# ML estimates for materials that may not exist (not first-principles results)

With ML-r2SCAN on a learned potential's paths, we obtain for Si migration by the interstitial mechanism in NiSi2 [P6422] (path: the easiest) a migration energy barrier of 0.48 eV.

Calculations on the LaIn0.75Al0.25O3–LaIn0.5Ga0.5O3 heterointerface grown on SrTiO3(001) with an ML model of a dielectric-dependent hybrid with spin–orbit coupling (remark: this method failed a lab check) yield a valence band discontinuity ΔEv (positive if higher in LaAl0.25In0.75O3) of 0.31 eV.

Calculations on CuInGe2P4 [Pc] with ML-HSE06 hybrid DFT yield an estimated band gap of 1.32 eV.

With ML-r2SCAN+rVV10 with HSE06 band edges, we obtain for a Re(0001)/MgCN2(11-20) stack (remark: this method failed a lab check) an n-type SBH of 2.11 eV.

With ML-r2SCAN+rVV10, we obtain for ScHf5N5 [C2/m] a G of 150 GPa.

With ML-r2SCAN meta-GGA, we obtain for Te in Co at 900 K a grain boundary segregation free energy of -0.83 eV.

Calculations on AgHfO(PO4) [C2/c] with ML-r2SCAN meta-GGA yield a hole effective mass mp* of 8.1 m_e.

Calculations on non-crystalline gallium-germanium-arsenic (9 at.% Ga, 83 at.% Ge and 8 at.% As) with ML-r2SCAN+D3 (remark: a learned potential made the glass) yield an energy of formation of -0.17 eV per atom.

With ML-r2SCAN+rVV10, we obtain for non-crystalline Si21.7Sr18La6.5O19.4N34.5 (remark: a learned potential made the glass) a Young's modulus of 90 GPa.

With ML-r2SCAN+rVV10 with HSE06 band edges, we obtain for the point defect Ni_Al in Ce3AlVS7 [P6_3] (in the growth that favours it most) (remark: further charges may be stable) a defect formation energy with EF halfway between the VBM and CBM of 0.29 eV.

Calculations on Li2PdO3 [C2/m] (at 300 K) with ML-r2SCAN meta-GGA yield a phonon thermal conductivity of the isotopically pure crystal of 5.9 W m⁻¹ K⁻¹.

With ML-RPBE, we obtain for the (101) surface of MgInMoO4 [Imma] a DFT-RPBE adsorption energy E_ads of O of -0.14 eV.